# A fitted model's guesses

The (30-1) surface of Zn5CuPd5 (space group C2) was studied in ML-r2SCAN, where its tensile surface stress averaged over directions equals 2.01 N/m.
Within ML-r2SCAN, the (001) face of tetragonal Li3Cu (space group P4/mmm) is found to have a tensile surface stress averaged over directions of 0.46 N/m.
Within ML-r²SCAN+rVV10, the (001) face of tetragonal LiCsO (space group I4/mmm) is found to have a tensile surface stress averaged over directions of 0.51 N/m.
The (10-14) face of rhombohedral Mn2LaSi (space group R-3m) was studied in ML-r2SCAN, where its tensile surface stress averaged over directions equals 0.44 N/m.
Within ML-r2SCAN, the (10-10) face of trigonal Bi6Cr10C (space group P-31m) is found to have a tensile surface stress averaged over directions of 0.94 N/m.
The (111) face of cubic Tl3Na (space group Pm-3m) was studied in ML-r2SCAN, where its tensile surface stress averaged over directions equals 0.42 N/m.
Within ML-r2SCAN, the (10-10) face of trigonal Sc2BaS3 (space group P-3m1) is found to have a tensile surface stress averaged over directions of 0.46 N/m.
The (11-20) surface of PdO3 (space group R-3c) was studied in ML-r2SCAN, where its tensile surface stress averaged over directions equals 0.43 N/m.